Estimates for ideal, clean interfaces

H-phase Ti2AlN(0001)/hexagonal TiB2(0001) interface by ML-r2SCAN+rVV10 -> work of separation W_sep 8.42 J/m²
hexagonal YGa2(10-11)/tetragonal WSi2(101) interface by ML-r2SCAN+rVV10 -> work of separation W_sep 2.32 J/m²
hexagonal NbN(10-10)/orthorhombic Au2O3(100) interface by ML-r2SCAN+rVV10 (remark: this method failed a lab check: work of separation) -> work of separation W_sep 2.38 J/m²
rhombohedral Ni3Se2(10-11)/tetragonal BaO2(001) interface by ML-r2SCAN+rVV10 (remark: this method failed a lab check: work of separation) -> work of separation W_sep 0.43 J/m²
Au(001) on Mo5Si3(101) (W5Si3 structure) by ML-r2SCAN+rVV10 (remark: this method has passed no lab check, and failed one on pairs that react) -> work of separation W_sep 2.92 J/m²
MAX-phase Zr2InN(10-10)/cubic LaSn3(100) interface by ML-r2SCAN+rVV10 -> work of separation W_sep 1.45 J/m²
cubic V3Sn(100)/ζ-Fe2N-type W2C(111) interface by ML-r2SCAN+rVV10 -> work of separation W_sep 4.68 J/m²
Fm-3m Ir(110) on P42/mnm TaO2(101) by ML-r2SCAN+rVV10 -> work of separation W_sep 3.69 J/m²
Fm-3m CaF2(110) on F-43m DyNiSb(110) by ML-r2SCAN+rVV10 -> work of separation W_sep 0.83 J/m²
orthorhombic PbO(100)/TiO2(110) [P42/mnm] interface by ML-r2SCAN+rVV10 -> work of separation W_sep 0.39 J/m²
I4/mcm Co2B(110) on Fddd RuAl2(111) by ML-r2SCAN+rVV10 (remark: this method failed a lab check: work of separation) -> work of separation W_sep 4.11 J/m²
cubic FeNi3(110)/ilmenite-type CaSnO3(0001) interface by ML-r2SCAN+rVV10 (remark: this method failed a lab check: work of separation) -> work of separation W_sep 0.99 J/m²
fcc Cu(100)/tetragonal Ba2Nb5O9(001) interface by ML-r2SCAN+rVV10 -> work of separation W_sep 1.47 J/m²
monoclinic MoO2(10-1)/tetragonal TiAl3(112) interface by ML-r2SCAN+rVV10 -> work of separation W_sep 2.69 J/m²
cubic SiGe(110)/cubic InSb(100) interface by ML-r2SCAN+rVV10 -> work of separation W_sep 1.23 J/m²
Fd-3m ZrMo2(100) on Fd-3m LaNi2(110) by ML-r2SCAN+rVV10 -> work of separation W_sep 3.49 J/m²
pyrochlore Bi2Ru2O7(111)/rhombohedral RbTbS2(0001) interface by ML-r2SCAN+rVV10 (remark: this method failed a lab check: work of separation) -> work of separation W_sep 0.32 J/m²
orthorhombic YSi(010)/tetragonal CoSn2(101) interface by ML-r2SCAN+rVV10 -> work of separation W_sep 1.88 J/m²
cubic LuPd(111)/orthorhombic PbBr2(001) interface by ML-r2SCAN+rVV10 (remark: this method failed a lab check: work of separation) -> work of separation W_sep 1.08 J/m²
Co2Si-type Ni2Ge(101)/monoclinic Ir4Si5(001) interface by ML-r2SCAN+rVV10 -> work of separation W_sep 3.62 J/m²
R-3m PtCoO2(01-12) on Pm-3m TmAu(110) by ML-r2SCAN+rVV10 -> work of separation W_sep 3.32 J/m²
α-Ta(110)/orthorhombic PtGe2(110) interface by ML-r2SCAN+rVV10 -> work of separation W_sep 3.3 J/m²
monoclinic Pt5Se4(001)/face-centered cubic Rh(111) interface by ML-r2SCAN+rVV10 -> work of separation W_sep 2.29 J/m²
hexagonal Co(10-10)/ε-ZnO2H2(010) interface by ML-r2SCAN+rVV10 (remark: this method failed a lab check: work of separation) -> work of separation W_sep 1.48 J/m²
Fm-3m Co2MnAl(100) on I4/mmm Sr2TiO4(001) by ML-r2SCAN+rVV10 (remark: this method failed a lab check: work of separation) -> work of separation W_sep 1.72 J/m²
orthorhombic GeSe(001)/rhombohedral RbDyO2(10-14) interface by ML-r2SCAN+rVV10 -> work of separation W_sep 0.56 J/m²
hexagonal MoP(0001)/hexagonal Li3P(0001) interface by ML-r2SCAN+rVV10 (remark: this method failed a lab check: work of separation) -> work of separation W_sep 1.87 J/m²
orthorhombic CuTe(001)/cubic MnO(100) interface by ML-r2SCAN+rVV10 (remark: this method failed a lab check: work of separation) -> work of separation W_sep 0.57 J/m²
cubic Laves phase ZrW2(111)/rhombohedral TlBiTe2(01-12) interface by ML-r2SCAN+rVV10 (remark: this method failed a lab check: work of separation) -> work of separation W_sep 2.48 J/m²
tetragonal CoPt(001)/D8m V5Si3(100) interface by ML-r2SCAN+rVV10 -> work of separation W_sep 5.08 J/m²
cubic LaRu2(100)/L12 ThRh3(110) interface by ML-r2SCAN+rVV10 -> work of separation W_sep 3.86 J/m²
pyrite CuS2(110)/hexagonal Nb4AlC3(0001) interface by ML-r2SCAN+rVV10 -> work of separation W_sep 4.33 J/m²